Estimated by a model fitted to DFT

Crystal & Method & Remark & Interfacial work of separation [J/m^2] \\
\hline
rhombohedral RbLuS$_{2}$ (10$\bar{1}$4) grown on zinc-blende AgI (111)B & ML-predicted r²SCAN+rVV10 & - & 0.3 \\
P-31m Ta2N(10-10) on P63/mcm Ti5Si3(10-10) & ML-predicted r²SCAN+rVV10 & - & 4.9 \\
Be (0001)/Ta-terminated TaN (10$\bar{1}$1) (tungsten carbide structure) stack & ML-predicted r²SCAN+rVV10 & this method has passed no lab check, and failed one on pairs that react & 4 \\
tetragonal V$_{3}$B$_{2}$ (110) grown on ilmenite-type CaSnO$_{3}$ (01$\bar{1}$2) & ML-predicted r²SCAN+rVV10 & this method failed a lab check: work of separation & 3.1 \\
hexagonal La (0001) grown on orthorhombic MoO$_{3}$ (100) & ML-predicted r²SCAN+rVV10 & this method failed a lab check: work of separation & 5.1 \\
orthorhombic Ta$_{3}$S$_{2}$ (010) grown on bct In (001) & ML-predicted r²SCAN+rVV10 & - & 0.5 \\
La (111)/TiC (001) (rock salt type) stack & ML-predicted r²SCAN+rVV10 & this method has passed no lab check, and failed one on pairs that react & 2.3 \\
orthorhombic PdSi (011) grown on hexagonal Zr$_{3}$Al$_{3}$C$_{5}$ (0001) & ML-predicted r²SCAN+rVV10 & - & 2.7 \\